# Surrogate-model predictions for possibly hypothetical materials (not simulated directly)

Compound & Symmetry & Functional & 589 nm absorption coefficient due to k-conserving transitions [per μm] \\
\hline
orthorhombic CaThPdCl8 & Pnma & ML-r2SCAN+rVV10 shifted to the HSE06 gap & 0 \\
hexagonal La3MgAlTe7 & P6_3 & ML-r2SCAN shifted to the HSE06 gap & 0 \\
cubic Rb2LiSbI6 & Fm-3m & ML-r2SCAN+rVV10 shifted to the HSE06 gap & 0 \\
monoclinic Rb2SrThZn3Si3S13 & P2/m & ML-r2SCAN+rVV10 shifted to the HSE06 gap & 0 \\
triclinic Rb3Li6Nb3Se8S9 & P1 & ML-r2SCAN+rVV10 shifted to the HSE06 gap & 0 \\
orthorhombic Ba2ZrSe4 & Pbam & ML-r2SCAN+rVV10 shifted to the HSE06 gap & 2 \\
rhombohedral RaZrO3 & R-3c & ML-r2SCAN shifted to the HSE06 gap & 0 \\
FrAuGeO2Se & C2/m & ML-r2SCAN+rVV10 shifted to the HSE06 gap & 0 \\